Predictions of a model fitted to DFT:

Q: What does ML-DD-RSH-CAM give for substitutional C on the O site in tetragonal cadmium(II) oxide (CdO) (I4/m) (remark: further charges may be stable)?
A: The E(+1/0) - E_VBM is 2.08 eV.